Machine-learning estimates, not calculations

Calculations on a Ce (111)/rock salt-structured HfN (110) stack with ML-estimated r2SCAN+rVV10 (remark: this method has passed no lab check, and failed one on pairs that react) yield a work of separation of 3.53 J/m².
With ML-estimated r2SCAN+rVV10, we obtain for a Pb (111)/δ-MoN-structured MoN (101̄1) stack (remark: this method has passed no lab check, and failed one on pairs that react) a work of separation of 1.65 J/m².
Calculations on Co (110) [Fm3̄m]/ZrSi₂ (001) [Cmcm] with ML-estimated r2SCAN+rVV10 yield a work of separation of 4 J/m².
Calculations on Pm-3n W(111) on Fm-3m Rb2Te(111) with ML-estimated r2SCAN+rVV10 (remark: this method failed a lab check: work of separation) yield a work of separation of 1 J/m².
Calculations on Bi₂Ru₂O₇ (111) [Fd3̄m]/Zr₂N₂S (0001) [P6₃/mmc] with ML-estimated r2SCAN+rVV10 (remark: this method failed a lab check: work of separation) yield a work of separation of 2.43 J/m².
With ML-estimated r2SCAN+rVV10, we obtain for Mo₅Ge₃ (101) [I4/mcm]/IrGe (011) [Pnma] a work of separation of 3.23 J/m².
Calculations on VTc (110) [Pm3̄m]/YPt₃ (111) [Pm3̄m] with ML-estimated r2SCAN+rVV10 yield a work of separation of 4.17 J/m².
Calculations on an Os (0001)/SiO₂ (0001) (quartz type) stack with ML-estimated r2SCAN+rVV10 (remark: this method failed a lab check: a work of adhesion's change between two substrates) yield a work of separation of 0.39 J/m².
Calculations on NiSb (0001) [P6₃/mmc]/CuInO₂ (011̄2) [R3̄m] with ML-estimated r2SCAN+rVV10 (remark: this method failed a lab check: work of separation) yield a work of separation of 1.86 J/m².
Calculations on NdS₂ (100) [P2₁/c]/ZnSe (100) [F4̄3m] with ML-estimated r2SCAN+rVV10 yield a work of separation of 0.92 J/m².
Calculations on I4/mmm In(001) on P4/mmm MnPt(101) with ML-estimated r2SCAN+rVV10 yield a work of separation of 2.09 J/m².
With ML-estimated r2SCAN+rVV10, we obtain for Li₂Te (110) [Fm3̄m]/Sr₃Ti₂O₇ (001) [I4/mmm] a work of separation of 0.53 J/m².
Calculations on ScAl₃ (110) [Pm3̄m]/Ta₃B₂ (100) [P4/mbm] with ML-estimated r2SCAN+rVV10 yield a work of separation of 3.56 J/m².
Calculations on LaSn₃ (100) [Pm3̄m]/IrSi (101) [Pnma] with ML-estimated r2SCAN+rVV10 yield a work of separation of 2.3 J/m².
Calculations on RhTe (101̄0) [P6₃/mmc]/TiSi₂ (001) [Fddd] with ML-estimated r2SCAN+rVV10 yield a work of separation of 2.06 J/m².
With ML-estimated r2SCAN+rVV10, we obtain for Pm (0001) [P6₃/mmc]/Ti₈C₅ (0001) [R3̄m] a work of separation of 3.36 J/m².